tetragonal B₂AsN (P-42c) / ML-r2SCAN / lattice contribution to the thermal conductivity at 300 K (directional average, single isotope per element, r2SCAN + BTE): 189 W/mK
trigonal ZnRa₃Si₅SbP₇ (P-3m1), 300 K / ML-r²SCAN+rVV10 / kL (no isotope scattering): 1.65 W/mK
half-Heusler BiNiGd / ML-r2SCAN / lattice contribution to the thermal conductivity at 300 K (directional average, single isotope per element, r2SCAN + BTE): 8.3 W/mK
triclinic Si₅Ge₆Sb₆Te₁₀Se₉ (P-1), 300 K / ML-r2SCAN / kL (no isotope scattering): 0.94 W/mK
Mg2Cd3SeS4 (Cm), temperature: 300 / ML-r²SCAN+rVV10 / lattice contribution to the thermal conductivity at 300 K (directional average, single isotope per element, r2SCAN + BTE): 5.5 W/mK
orthorhombic Ga₃Zn₃Be₃Te₃As₃P₂ (Cmcm) / ML-r2SCAN / lattice contribution to the thermal conductivity at 300 K (directional average, single isotope per element, r2SCAN + BTE): 11.4 W/mK
orthorhombic MgHg₂Cs₂GeSb₄ (C222), temperature: 300 / ML-r2SCAN / lattice contribution to the thermal conductivity at 300 K (directional average, single isotope per element, r2SCAN + BTE): 0.41 W/mK
tetragonal calcium molybdate (I4₁/a), 300 K / ML-r2SCAN / kL (no isotope scattering): 3.5 W/mK